Machine-learning estimates (not calculations).

| Compound | Symmetry | Theory | Elastic constant C33 [GPa] |
|---|---|---|---|
| KCuMnBr5 | Cmme, No. 67 | ML-r²SCAN+U | 32 |